crystal & space group & theory & energy of formation [eV per atom] \\
\hline
K$_{2}$VSbSe$_{2}$S$_{3}$ & P2$_{1}$/m, No. 11 & ML-r2SCAN+rVV10 & -0.98 \\